Surrogate-model predictions

{"compound": "alpha-Al2O3", "space_group": "R-3c", "system": "Cu atom occupying an Al site next to a N atom at an interstitial site", "method": "estimated HSE06", "remark": "shallow levels aren't counted", "thermodynamic +2/+1 level above the valence band [eV]": 0.95}
{"compound": "bromellite (BeO)", "system": "Ag_Be-V_O pair", "method": "ML-predicted HSE06", "binding energy associated with Ag_Be(-1) + v_O(-2) → Ag_Be–v_O(-3) [eV]": 2}
{"compound": "β-Ga2O3", "system": "first-neighbour pair formed by Sn substituting for Ga and Ga at a site normally held by O", "method": "ML-predicted HSE06", "binding energy (positive if they attract) (between neutral defects) [eV]": 1.83}
{"compound": "α-quartz SiO2", "system": "extra, interstitial H atom paired with an extra, interstitial N atom", "method": "ML-HSE06", "defect-pair binding energy for H_i(+1) + N_i(0) → H_i–N_i(+1) [eV]": 1.15}